Surrogate-model predictions

Calculations on Cmcm HfGe2(001) on P63/mmc Co(0001) with ML-r2SCAN+rVV10 yield a work of separation (WoS) of 3.36 J/m².